Surrogate-model predictions

Compound  Symmetry  System  Functional  Remark  Result
SiC  F-43m  Ru migration by the interstitial mechanism, 3C, charge +4  ML-estimated HSE06  -  migration barrier 3.62 eV
α-quartz SiO2  P3221  As_Si substitution paired with interstitial K  surrogate HSE06  shallow levels aren't counted  position of the +2/+1 level above the VBM 2.9 eV
alpha-Al2O3  -  Mg on the Al sublattice and the Br_O substitutional defect on neighbouring sites  ML-estimated HSE06  -  charge-conserving binding energy for Br_O(+1) + Mg_Al(-1) → Br_O–Mg_Al(0) 0.72 eV
Si2N2O  Cmc21  As_N-Sr_Si complex  estimated HSE06  -  binding energy (positive if they attract) (As_N(+1) + Sr_Si(+1) → As_N–Sr_Si(+2)) 2.82 eV
alpha-quartz GeO2  -  C at a site normally held by Ge and Sr occupying one Ge site on neighbouring sites  ML-predicted HSE06  shallow levels aren't counted  thermodynamic 0/-1 level above the valence band 2.28 eV
fluorite CeO2  -  substitutional Mn on the Ce site as a nearest neighbour of the N_O substitutional defect  estimated HSE06  shallow levels aren't counted  charge transition level (+7/+6) below the conduction band minimum 3.16 eV
diamond cubic Si  Fd-3m  nearest-neighbour pair of Ga on the Si sublattice and Ag on the Si sublattice  surrogate HSE06  -  binding energy (positive if they attract) (Fermi level at mid-gap) 0.76 eV
MgO  Fm-3m  vacancy-assisted Te on O sites (with V_O) in charge state +2, rock-salt  estimated r2SCAN  -  migration enthalpy 3.27 eV
bixbyite In2O3  -  complex of a single Se atom replacing O and Na on the In sublattice at nearest-neighbour separation  ML-predicted HSE06  shallow levels aren't counted  +2/0 charge-state transition energy above the VBM 1.69 eV
monoclinic HfO2  -  Ag on Hf's site next to La on Hf's site  ML-HSE06  shallow levels aren't counted  ε(-3/-4) referenced to the valence band edge 2.39 eV
monoclinic ZrO2  -  nearest-neighbor pair of La at a Zr site and In on the Zr site  ML-HSE06  -  binding energy of the complex formed via In_Zr(-1) + La_Zr(-1) → In_Zr–La_Zr(-2) -0.03 eV
InGaZnO4  P2/m  Ge in place of one Ga atom next to a missing In atom, an ordered alloy  ML-estimated HSE06  -  binding energy (positive if they attract) (Ge_Ga(+1) + v_In(-2) → Ge_Ga–v_In(-1)) 0.71 eV